Machine-learning estimates, not calculations

α-quartz SiO2 (P3221, #154), Be(i)–V(Si) pair | surrogate HSE06 | binding energy (isolated defects minus complex) for (V(Si)–Be(i))²⁺ from V(Si)⁰ + Be(i)²⁺ 1.32 eV
β-Si3N4 (P63/m), Ca on Si's site next to Mg on Si's site | estimated HSE06 | binding energy (isolated defects minus complex) for (Ca(Si)–Mg(Si))²⁻ from Ca(Si)⁻ + Mg(Si)⁻ 0.48 eV
2H-WSe2, Ti(W)–Ba(W) pair | ML-HSE06 | binding energy (isolated defects minus complex) for (Ba(W)–Ti(W))⁺ from Ba(W)⁺ + Ti(W)⁰ 1.1 eV
bixbyite In2O3 (Ia-3), Mo on In's site next to Mo on In's site | surrogate HSE06 | binding energy (isolated defects minus complex) for neutral pair from neutral constituents -0.67 eV
β-Ga2O3, Ti(Ga)–C(Ga) pair | ML-estimated HSE06 | binding energy (isolated defects minus complex) for (C(Ga)–Ti(Ga))⁺ from C(Ga)⁺ + Ti(Ga)⁰ 0.31 eV
alpha-Al2O3 (R-3c), Re on Al's site next to interstitial H | ML-HSE06 | binding energy (isolated defects minus complex) for (Re(Al)–H(i))²⁺ from Re(Al)⁺ + H(i)⁺ -0.25 eV
Ge, N(i)–O(Ge) pair | estimated HSE06 | binding energy (isolated defects minus complex) for EF at the VBM 1.54 eV
rhombohedral LaAlO3 (R-3c), Zn on La's site next to a vacancy of La | ML-predicted HSE06 | binding energy (isolated defects minus complex) for neutral pair from neutral constituents 0.98 eV
monoclinic HfO2, N(i)–Se(O) pair | estimated HSE06 | binding energy (isolated defects minus complex) for (Se(O)–N(i))⁵⁺ from Se(O)²⁺ + N(i)³⁺ -0.33 eV
monoclinic HfZrO4 (Pc, #7), Na(i)–Re(Zr) pair, ordered arrangement of the alloy atoms | surrogate HSE06 | binding energy (isolated defects minus complex) for (Re(Zr)–Na(i))⁻ from Re(Zr)²⁻ + Na(i)⁺ 0.74 eV
hafnon (HfSiO4), H(i)–Al(Hf) pair | estimated HSE06 | binding energy (isolated defects minus complex) for (Al(Hf)–H(i))⁰ from Al(Hf)⁻ + H(i)⁺ 1.03 eV
h-boron nitride (P63/mmc, No. 194), complex formed by Cu substituting for B and Ni substituting for B | surrogate HSE06 | binding energy (isolated defects minus complex) for EF at the CBM -1.72 eV
cubic C (Fd-3m, #227), P(C)–I(C) pair | estimated HSE06 | binding energy (isolated defects minus complex) for neutral pair from neutral constituents 1.85 eV
rutile TiO2, Y(Ti)–Fe(Ti) pair | ML-estimated HSE06 | binding energy (isolated defects minus complex) for (Fe(Ti)–Y(Ti))⁻ from Fe(Ti)⁰ + Y(Ti)⁻ 0.11 eV
AlN, Cr(i)–Zr(Al) pair | ML-predicted HSE06 | binding energy (isolated defects minus complex) for (Zr(Al)–Cr(i))³⁺ from Zr(Al)⁺ + Cr(i)²⁺ -0.94 eV
monoclinic ZrO2, Li(Zr)–F(O) pair | surrogate HSE06 | binding energy (isolated defects minus complex) for (F(O)–Li(Zr))²⁻ from F(O)⁺ + Li(Zr)³⁻ 1.25 eV